GaMo4S4Pt4 (F-43m, No. 216) / ML-HSE06 hybrid DFT / estimated band gap: 0.00 eV
FeLuO3 (Pnma, No. 62), (100) slab, from the bulk band edges / ML-r2SCAN+U / ionization energy: 6.28 eV
CsTlTe (P21/m), (10-1) surface / ML-r2SCAN meta-GGA / ionization energy: 3.53 eV
ZrMoGa3 (C2), (10-2) surface / ML-r2SCAN meta-GGA / surface energy: 1.65 J/m2